Please note that all values here are machine-learned estimates of the indicated method's results, not actual calculations or measurements. Some random noise has been added.

In the case of Ru (0001) on litharge-type PbO (001) with 1.3e15 atoms/cm² of F between them (remark: not checked against measurements), the relaxed work of separation from ML-predicted DFT (r2SCAN) is about 0.9 J/m^2.
Within the ML-predicted r2SCAN+rVV10 approximation, the work of separation after relaxation for an interface holding Mn at an areal density of 4.2 nm^-2 between CuPd (110) and fluorite-type PbF<sub>2</sub> (111) (remark: this method failed a lab check: a work of adhesion's change between two substrates) takes the value 1.0 J/m^2.
Going by ML-predicted r2SCAN+rVV10, the relaxed work of separation for a layer of Au (111) on a substrate of rhombohedral trifluoride-type AlF<sub>3</sub> (01-12) with 2.1e14 Si atoms per square centimetre sandwiched between them (remark: this method failed a lab check: a work of adhesion's change between two substrates) should be 0.4 J/m^2.
Evaluating the relaxed work of separation (impurity left on the energetically preferred surface) for In (101) in contact with TiSi-terminated Mn5Si3-type Ti<sub>5</sub>Si<sub>3</sub> (0001) across an interface containing 6.3e14 Zr atoms per square centimetre (remark: this method has passed no lab check, and failed one on pairs that react) with ML-predicted r2SCAN+rVV10 gives 2.80 J/m^2.
The table lists the ML-predicted DFT (r2SCAN) relaxed interfacial work of separation for CoAl (110) on rock salt-type TiC (001) with 1.2e15 B atoms per square centimetre trapped beneath the film (remark: not checked against measurements) as 3.8 J/m^2.
Within the ML-predicted r2SCAN+rVV10 approximation, the work of separation (relaxed, with the impurity staying on whichever surface gives the lower energy) for the Pd (001)/fluorite-type CdF<sub>2</sub> (111) interface after the addition of B at a dose of 7.2e14 cm^-2 (remark: this method failed a lab check: a work of adhesion's change between two substrates) takes the value 0.75 J/m^2.
The work of separation that ML-predicted r2SCAN+rVV10 assigns to the Rh (111)/rock salt-type LiF (001) junction incorporating S at a dose of 2.3e14 cm^-2 (remark: this method failed a lab check: a work of adhesion's change between two substrates) is 0.52 J/m^2.
Entry for the Ni (111)-on-Hf-terminated orthorhombic perovskite-type SrHfO<sub>3</sub> (101) interface carrying B at 0.61 monolayer coverage (remark: not checked against measurements): ML-predicted DFT (r2SCAN) relaxed interfacial work of separation = about 1.28 J/m^2.
In ML-predicted DFT (r2SCAN), the relaxed separation work associated with the In (101)/La-terminated X1 oxyorthosilicate-type La<sub>2</sub>SiO<sub>5</sub> (010) junction incorporating 2/3 ML of Cl (remark: not checked against measurements) is 0.89 J/m^2.
For In (101) on rock salt-type LiF (110) with 4.5e14 Mg atoms per square centimetre where the two meet (remark: not checked against measurements), the ML-predicted DFT (r2SCAN) work of separation is 0.76 J/m^2.
For W (110) bonded to N-terminated TaN (11-21) (ε-TaN type) with 8.6 F atoms per square nanometre in between (remark: this method has passed no lab check, and failed one on pairs that react), the relaxed separation work at the ML-predicted r2SCAN+rVV10 level of theory is 1.1 J/m^2.
We consider a layer of Ta (110) on a substrate of rhombohedral trifluoride-type AlF<sub>3</sub> (01-12) with 12.5 atoms of Cl per square nanometre sandwiched between them (remark: not checked against measurements), for which the ML-predicted DFT (r2SCAN) relaxed work of adhesion is 0.22 J/m^2.
Property: relaxed adhesion energy (work per area to split the interface, minimized over which surface keeps the impurity); system: an interface holding S at a dose of 3.5e14 cm^-2 between TiAl (101) and anti-CdI2-type Ta<sub>2</sub>C (01-12) (remark: not checked against measurements); ML-predicted DFT (r2SCAN) value: about 2.4 J/m^2.
We consider Sn (100) on rock salt-type VN (001) with B at an areal density of 9.3 nm^-2 between them (remark: not checked against measurements), for which the ML-predicted DFT (r2SCAN) relaxed work of adhesion is 1.06 J/m^2.
When Ir (111) deposited over 1.1e15 S atoms per square centimetre on rock salt-type TiN (110) (remark: this method has passed no lab check, and failed one on pairs that react) is treated with ML-predicted r2SCAN+rVV10, the relaxed interfacial work of separation is 1.9 J/m^2.
